thallium mercury selenide Tl2HgSe2 (Pbam) by ML-r2SCAN+rVV10 -> vibrational contribution to the free energy at 600 K -302 meV per atom
ZrMnOSb2 (C2/m) by ML-r2SCAN meta-GGA -> vibrational contribution to the free energy at 600 K -157 meV per atom
In(KF4)2 (C2/c) by ML-r2SCAN+U -> vibrational contribution to the free energy at 600 K -134 meV per atom
Mg2Sc2Te2Ru4Se11 (C2/m) by ML-r2SCAN meta-GGA -> vibrational contribution to the free energy at 600 K -150 meV per atom
Cd8GaB7Sb8Se8 (P-1) by ML-r2SCAN+rVV10 -> vibrational contribution to the free energy at 600 K -153 meV per atom
La21Pr3Ir8S6O42 (R-3) by ML-r2SCAN meta-GGA -> vibrational contribution to the free energy at 600 K -90 meV per atom
NaZn4AsP2 (R-3m) by ML-r2SCAN meta-GGA -> vibrational contribution to the free energy at 600 K -171 meV per atom
Sr(OCN)2 (C2/c) by ML-r2SCAN meta-GGA -> vibrational contribution to the free energy at 600 K 22 meV per atom
zinc gallium selenide ZnGa4Se5 (P-3m1) by ML-r2SCAN+rVV10 -> vibrational contribution to the free energy at 600 K -174 meV per atom
CaMnCoF6 (P42nm) by ML-r2SCAN+U -> vibrational contribution to the free energy at 600 K -100 meV per atom
K6GeO4(SeO4) (I41/amd) by ML-r2SCAN meta-GGA -> vibrational contribution to the free energy at 600 K -106 meV per atom
Ba2MgPbS5 (Cmc21) by ML-r2SCAN+rVV10 -> vibrational contribution to the free energy at 600 K -171 meV per atom
zinc tin fluoride ZnSn2F6 (P42/mnm) by ML-r2SCAN+U -> vibrational contribution to the free energy at 600 K -143 meV per atom
gadolinium scandium oxide GdSc3O6 (P212121) by ML-r2SCAN meta-GGA -> vibrational contribution to the free energy at 600 K -41 meV per atom
zinc scandium oxide ZnSc2O4 (Imma) by ML-r2SCAN meta-GGA -> vibrational contribution to the free energy at 600 K -42 meV per atom
francium potassium tin fluoride FrKSnF7 (C2/c) by ML-r2SCAN meta-GGA -> vibrational contribution to the free energy at 600 K -150 meV per atom
Bi3SbTe6 (R3m) by ML-r2SCAN meta-GGA -> vibrational contribution to the free energy at 600 K -265 meV per atom
ZnCl4 (P42/mnm) by ML-r2SCAN+U+rVV10 -> vibrational contribution to the free energy at 600 K -181 meV per atom
intermetallic Nb3Zn4In2Ir3 (Fdd2) by ML-r2SCAN meta-GGA -> vibrational contribution to the free energy at 600 K -168 meV per atom
ordered Ba0.8Ca0.2Se (I4) by ML-r2SCAN+rVV10 -> vibrational contribution to the free energy at 600 K -224 meV per atom
CaGeSe3 (C2/m) by ML-r2SCAN+rVV10 -> vibrational contribution to the free energy at 600 K -183 meV per atom
niobium oxide Nb2O5 (P21/c) by ML-r2SCAN meta-GGA -> vibrational contribution to the free energy at 600 K -35 meV per atom
TaCu3B3MoO12 (Cmcm) by ML-r2SCAN meta-GGA -> vibrational contribution to the free energy at 600 K -3 meV per atom
CdMn3S4 (P-4m2) by ML-r2SCAN+rVV10 -> vibrational contribution to the free energy at 600 K -144 meV per atom
KSrF3 (Pm-3m) by ML-r2SCAN+U -> vibrational contribution to the free energy at 600 K -175 meV per atom
Ti3Sb4O12 (I-43d) by ML-r2SCAN meta-GGA -> vibrational contribution to the free energy at 600 K -68 meV per atom
Ag6GeO4(SO4) (I41/amd) by ML-r2SCAN meta-GGA -> vibrational contribution to the free energy at 600 K -101 meV per atom
Ge4TeSe2S (R3m) by ML-r2SCAN meta-GGA -> vibrational contribution to the free energy at 600 K -204 meV per atom
Th7Mg16PtSe4S28 (C2/m) by ML-r2SCAN meta-GGA -> vibrational contribution to the free energy at 600 K -130 meV per atom
MnGeO4 (Pbcn) by ML-r2SCAN meta-GGA -> vibrational contribution to the free energy at 600 K 4 meV per atom
Sc7In3CN (C2221) by ML-r2SCAN meta-GGA -> vibrational contribution to the free energy at 600 K -120 meV per atom
intermetallic PrNi (Pm-3m) by ML-r2SCAN meta-GGA -> vibrational contribution to the free energy at 600 K -247 meV per atom